Estimates, from a fitted model

# ML-estimated bandgap [eV]; ML-estimated bulk modulus [gigapascals]; ML-estimated highest phonon frequency [cm-1]; ML-estimated thermal conductivity [W/(m K)]; ML-estimated characteristic Debye temperature [K]
MnOS6Sn2Sr2, 2.6 43.3 546 1.0 236
BiI0.6Br0.4O, 1.8 40.7 471 0.9 156
SnBi1.1Sb2.9Te7, 0.27 36.6 156 0.65 165
Mg0.97Al1.782Fe0.198O4, 4.4 192 800 9 824
Zn2Hg2GeS6, 2.4 47.7 404 0.9 230
BC4O8Tl, 3.9 19.2 2132 1.6 244
BeSnO0.05Sb1.95, 0.43 58 524 5.6 270
CuF3Sn (I-4m2, No. 119), 2.7 33.9 451 0.9 213
AlKS6Sn2, 2.7 24.2 463 1.1 225
La2O2.97N0.03, 5.3 111 497 2.9 343
Ga4P4Ru, 1.7 98 411 5.9 415
Ge0.2Sn0.8S (Pnma, No. 62), 1.3 35.7 312 1.0 227
Cs0.0992K0.8928Dy1.096Gd0.03S2, 3.7 47.0 279 2.4 278
Fm-3m Cd0.15Ba0.85Te, 2.6 33.0 129 1.1 162
As4Cd2GeS10, 2.3 25.3 422 0.9 216
CsTe2Y, 2.5 28.9 160 1.4 174
Ba3In2O5Te, 1.9 76 582 1.7 257
AlCu3Se3, 1.7 64 353 1.2 247
BaGaAgS3, 2.8 47.4 364 0.71 245
Lu0.21Yb0.79VO4, 3.7 144 923 4.0 422
Ba2.94Ca0.06InS4Cl, 3.4 42.2 352 0.9 225
Sn0.97Ge0.03Te, 0.23 37.8 50.6 2.5 198
FeLa2O6Rh, 1.2 162 654 3.2 388
P-1 YbH4O11N3, 3.8 25.9 2716 2.0 302